Estimates, from a fitted model

# ML-estimated volume per atom [Å³]
BaBCoFO3 = 12.83
LaTe2O = 25.8
SrH2C6SO4 = 12.13
SrZn2H16Br6O8 = 13.76
CuGa2S4 [Fd-3m] = 18.48
HoRuSn2 [Pnma] = 21.3
KTa2P2 = 21.2
SrCdS2O6 [P21/c, no. 14] = 14.82
Cu2Si3 = 14.69
MnMo3 = 14.71
SmSi6N9 = 11.39
ZnInSbS = 26.9
Yb5Ti2AgSe5O7 = 16.36
NaEr2Ag3S5 = 21.4
Co2.47Fe0.53Sn2S2 = 15.69
La2Tl [Pmmn] = 32.8
Ce2Ge5Cu3O16 = 12.85
HoAlPt2 = 17.98
Al2TeO6 = 9.53
BaEu2CuO5 = 14.10
Tl7H8O2S = 18.08
Li3V2 = 17.92
KTi2Se3 = 22.4
KSr3MgCr2F15 = 13.79
BaCoSb3 = 26.7
CsMn2As2 = 25.6
Tb6MnAs2S14 = 21.3
Ba2CaB2H12 = 11.88
Sr4Sn2O9 [Pbam, no. 55] = 14.47
KLuO2 = 15.29
FeZn6Bi2 = 19.68
K2.4Ti1.6CdP2 = 25.3